Estimated by a model fitted to DFT

formula; functional; remark; W_sep [J/m^2]
orthorhombic Ag3Sn(100)/orthorhombic silver sulfate (001); ML-estimated r2SCAN+rVV10; this method failed a lab check: work of separation; 0.9
CsCl-type ErMg(111)/cubic rhodium silicide (110); ML-estimated r2SCAN+rVV10; -; 3.3
cubic YMg(100)/tetragonal Zr3Ge(100); ML-estimated r2SCAN+rVV10; -; 2.7
Fm-3m Ir(110) on I4/mmm NbPd3(101); ML-estimated r2SCAN+rVV10; -; 6.2
L21 Co2FeSi(110)/cubic V3Sb(110); ML-estimated r2SCAN+rVV10; -; 5.5
tetragonal cesium azide (100)/rhombohedral sodium lutetium sulfide (0001); ML-estimated r2SCAN+rVV10; -; 0.6
orthorhombic Ir2Si(100)/tetragonal Hf3Ge2(110); ML-estimated r2SCAN+rVV10; -; 5.2
Na(110) on Ni2Si(210) (Co2Si structure); ML-estimated r2SCAN+rVV10; this method has passed no lab check, and failed one on pairs that react; 1.5
ilmenite-type calcium stannate (0001)/hexagonal barium nickelate (10-10); ML-estimated r2SCAN+rVV10; -; 1.3
orthorhombic platinum digermanide (110)/rutile-type ruthenium dioxide (110); ML-estimated r2SCAN+rVV10; -; 1.7
Im-3m Cs(110) on P4/nmm SrHBr(001); ML-estimated r2SCAN+rVV10; this method failed a lab check: work of separation; 0.3
cubic TmAu(110)/1T-PtTe2(0001); ML-estimated r2SCAN+rVV10; -; 1.7
orthorhombic ruthenium diboride (001)/bct indium(001); ML-estimated r2SCAN+rVV10; -; 2.6
monoclinic Nb6C5(110)/cubic actinium dihydride (111); ML-estimated r2SCAN+rVV10; -; 2.2
face-centered cubic gold(110)/antifluorite dirhodium phosphide (110); ML-estimated r2SCAN+rVV10; -; 2.4
P63/mcm Sc5Ge3(0001) on Fm-3m PtSn2(111); ML-estimated r2SCAN+rVV10; -; 2.4